Machine-learning estimates, not calculations

1. rhombohedral Sb(0001) with a cubic YH2(111) overlayer: estimated r²SCAN+rVV10 work of separation W_sep 0.88 J/m^2
2. orthorhombic SrHfO3(001) with a tetragonal V3B2(201) overlayer: estimated r²SCAN+rVV10 (remark: this method failed a lab check: work of separation) work of separation W_sep 2.69 J/m^2
3. P6/mmm SrAg5(0001) on R-3m Bi2Te3(0001): estimated r²SCAN+rVV10 (remark: this method failed a lab check: work of separation) work of separation W_sep 0.89 J/m^2
4. chalcopyrite CuBS2(101) with a hexagonal AlB2(10-11) overlayer: estimated r²SCAN+rVV10 (remark: this method failed a lab check: work of separation) work of separation W_sep 1.5 J/m^2